Machine-learning estimates, not calculations

surrogate r2SCAN+rVV10 gives Mo5Ge3(100)/ErSb(100) a work of interfacial separation of 1.75 J m⁻².
surrogate r2SCAN+rVV10 gives PrCd(100)/NbTe2(20-1) a work of interfacial separation of 1.86 J m⁻².
surrogate r2SCAN+rVV10 predicts that a film of Ni(001) on TiAl-terminated Ti3AlN(001) (remark: this method has passed no lab check, and failed one on pairs that react) has a work of separation (WoS) of 4.4 J m⁻².
surrogate r2SCAN+rVV10 gives ErSb(100)/ZrSi(010) a work of interfacial separation of 1.38 J m⁻².
surrogate r2SCAN+rVV10 gives Fm-3m ScB12(110) on F-43m ZnS(110) (remark: this method failed a lab check: work of separation) a work of interfacial separation of 1.78 J m⁻².
surrogate r2SCAN+rVV10 gives Os(0001)/Nb3Te(100) a work of interfacial separation of 4.42 J m⁻².
surrogate r2SCAN+rVV10 predicts that P21/m Ta2Se3(10-1) on P213 PdGa(110) has a work of interfacial separation of 1.02 J m⁻².
surrogate r2SCAN+rVV10 predicts that SrHg(100)/NaN3(01-12) (remark: this method failed a lab check: work of separation) has a work of interfacial separation of 0.58 J m⁻².